crystalline PtW deposited on Al2O3, interfacial oxygen 7 nm⁻² was studied in ML-r2SCAN (remark: a learned potential made the glass), where its unrelaxed work of separation equals 1.77 J/m².
crystalline Hf3TiC4 deposited on HfO2, interfacial oxygen 2 nm⁻² was studied in ML-r2SCAN (remark: a learned potential made the glass), where its unrelaxed work of separation equals 3.92 J/m².
Within ML-r2SCAN, AuIn deposited on HfO2 (remark: a learned potential made the glass) is found to have a unrelaxed work of separation of 0.64 J/m².
Within ML-r2SCAN, Ru3Rh on amorphous HfO2 (remark: a learned potential made the glass) is found to have a unrelaxed work of separation of 1.93 J/m².
Within ML-r2SCAN, Mo3W deposited on HfO2 (remark: a learned potential made the glass) is found to have a unrelaxed work of separation of 2.75 J/m².
largely disordered IrSc deposited on ZrO2 was studied in ML-r2SCAN (remark: a learned potential made the glass), where its unrelaxed work of separation equals 4.77 J/m².
Within ML-r2SCAN, Tc3W on amorphous HfSiO4 with 4.5 O/nm² between them (remark: a learned potential made the glass) is found to have a unrelaxed work of separation of 1.53 J/m².
Within ML-r2SCAN, crystalline TiCrN2 deposited on HfO2, interfacial oxygen 2 nm⁻² (remark: a learned potential made the glass) is found to have a unrelaxed work of separation of 3.31 J/m².
largely disordered La3Ta deposited on HfO2, interfacial oxygen 4.5 nm⁻² was studied in ML-r2SCAN (remark: a learned potential made the glass), where its unrelaxed work of separation equals 3.62 J/m².
Mo3Ba on amorphous Al2O3 was studied in ML-r2SCAN (remark: a learned potential made the glass), where its unrelaxed work of separation equals 1.88 J/m².
Within ML-r2SCAN, Rh3Mo deposited on ZrO2 (remark: a learned potential made the glass) is found to have a unrelaxed work of separation of 2.00 J/m².
HfY on amorphous SiO2 was studied in ML-r2SCAN (remark: a learned potential made the glass), where its unrelaxed work of separation equals 3.14 J/m².
Within ML-r2SCAN, Nb3W on amorphous HfO2 with 7 O/nm² between them (remark: a learned potential made the glass) is found to have a unrelaxed work of separation of 3.28 J/m².
Within ML-r2SCAN, AuOs on amorphous ZrO2 (remark: a learned potential made the glass) is found to have a unrelaxed work of separation of 0.65 J/m².
Ru3Pb deposited on ZrO2 was studied in ML-r2SCAN (remark: a learned potential made the glass), where its unrelaxed work of separation equals 0.36 J/m².
Mg3Mo deposited on SiO2 was studied in ML-r2SCAN (remark: a learned potential made the glass), where its unrelaxed work of separation equals 1.20 J/m².